Properties predicted by machine learning for real and hypothetical materials (not first-principles results)

## orthorhombic LaFeIr [#74]
ML-r²SCAN results
plasmonic quality −ε1/ε2 at 633 nm: 0.05

## tetragonal Ru₂Ni₉Zn [#123]
ML-r²SCAN results
plasmonic quality −ε1/ε2 at 633 nm: 0.43

## tetragonal Pd₁₂InSn₃ [#123]
ML-r²SCAN results
plasmonic quality −ε1/ε2 at 633 nm: 0.33

## tetragonal CaCu₂Ga₂ [#139]
ML-r²SCAN results
plasmonic quality −ε1/ε2 at 633 nm: 1.07

## Ca2Fe5Co8Au2 [Imm2]
ML-r²SCAN results
plasmonic quality −ε1/ε2 at 633 nm: 0.24

## tetragonal ZrGa₂Pt [#123]
ML-r²SCAN results
plasmonic quality −ε1/ε2 at 633 nm: 0.08

## monoclinic Hf₂PdAu₆ [#12]
ML-r²SCAN results
plasmonic quality −ε1/ε2 at 633 nm: 0.01

## trigonal YLa₃As₈ [#156]
ML-r²SCAN results
plasmonic quality −ε1/ε2 at 633 nm: 0.01

## trigonal Y₂HfRh₃ [#164]
ML-r²SCAN results
plasmonic quality −ε1/ε2 at 633 nm: 0.26

## tetragonal TiNi₃Ag₂ [#123]
ML-r²SCAN results
plasmonic quality −ε1/ε2 at 633 nm: 0.27

## MnGa2Al9 [P4/mmm]
ML-r²SCAN results
plasmonic quality −ε1/ε2 at 633 nm: 0.83

## monoclinic In₂IrZn₆ [#12]
ML-r²SCAN results
plasmonic quality −ε1/ε2 at 633 nm: 0.26

## tetragonal PdSn₃P₂ [#139]
ML-r²SCAN results
plasmonic quality −ε1/ε2 at 633 nm: 0.23

## cubic Ca₂Ni₄Ge₈Au₅ [#225]
ML-r²SCAN results
plasmonic quality −ε1/ε2 at 633 nm: 0.18

## monoclinic Ba₃Sr₂Au₂ [#12]
ML-r²SCAN results
plasmonic quality −ε1/ε2 at 633 nm: 0.88

## tetragonal Ni₈As [#139]
ML-r²SCAN results
plasmonic quality −ε1/ε2 at 633 nm: 0.54

## monoclinic Ca₃NiGa₃Si₂ [#3]
ML-r²SCAN results
plasmonic quality −ε1/ε2 at 633 nm: 0.04

## triclinic Y₂HfNi₃Ge₆Pt [#2]
ML-r²SCAN results
plasmonic quality −ε1/ε2 at 633 nm: 0.01

## Hf2ZrTaN4 [P2/m]
ML-r²SCAN results
plasmonic quality −ε1/ε2 at 633 nm: 3.93

## monoclinic Sc₃Pd₄Zn₄ [#12]
ML-r²SCAN results
plasmonic quality −ε1/ε2 at 633 nm: 0.43

## Sr6Cu3Si4Ge3Pd2 [Pmm2]
ML-r²SCAN results
plasmonic quality −ε1/ε2 at 633 nm: 0.05

## trigonal Ba₂IrC₂ [#164]
ML-r²SCAN results
plasmonic quality −ε1/ε2 at 633 nm: 0.03

## Sc3Rh4Al [P1]
ML-r²SCAN results
plasmonic quality −ε1/ε2 at 633 nm: 0.20

## trigonal HfW₆Zn₅ [#164]
ML-r²SCAN results
plasmonic quality −ε1/ε2 at 633 nm: 0.02